Estimates for ideal, clean interfaces

* cubic MgAu(110) on a tetragonal Mo2B(001) substrate: ML-estimated r2SCAN+rVV10 work of separation 3.03 J/m²
* orthorhombic ZrGe2(010) on a rhombohedral BaTiF6(10-10) substrate: ML-estimated r2SCAN+rVV10 (remark: this method failed a lab check: work of separation) work of separation 0.91 J/m²
* half-Heusler DyNiSb(110) on a cubic ScNiBi(110) substrate: ML-estimated r2SCAN+rVV10 work of separation 2.73 J/m²
* cubic YZn(110) on an orthorhombic Zn2SnO4(100) [spinel (110)] substrate: ML-estimated r2SCAN+rVV10 (remark: this method failed a lab check: work of separation) work of separation 3.11 J/m²
* hexagonal Cd(0001) on an orthorhombic Al4CO4(110) substrate: ML-estimated r2SCAN+rVV10 (remark: this method failed a lab check: work of separation) work of separation 0.46 J/m²
* monoclinic Nb2Se(100) on a cubic Mo3Ge(111) substrate: ML-estimated r2SCAN+rVV10 work of separation 2.82 J/m²
* tetragonal Ti2N(210) on a rock-salt HgPo(100) substrate: ML-estimated r2SCAN+rVV10 work of separation 2.63 J/m²
* rock-salt TbAs(100) on a tetragonal CuAl2(110) substrate: ML-estimated r2SCAN+rVV10 work of separation 1.4 J/m²
* P-3m1 MgCl2(0001) on R-3c GaF3(0001): ML-estimated r2SCAN+rVV10 work of separation 0.15 J/m²
* fcc Al(100) on a defect chalcopyrite ZnIn2Te4(100) substrate: ML-estimated r2SCAN+rVV10 (remark: this method failed a lab check: work of separation) work of separation 0.5 J/m²
* tetragonal PdHg(101) on a wurtz-stannite Cu2MgSiS4(110) substrate: ML-estimated r2SCAN+rVV10 (remark: this method failed a lab check: work of separation) work of separation 0.69 J/m²
* WC-type MoP(10-11) on a hexagonal NiAs(10-10) substrate: ML-estimated r2SCAN+rVV10 work of separation 2.24 J/m²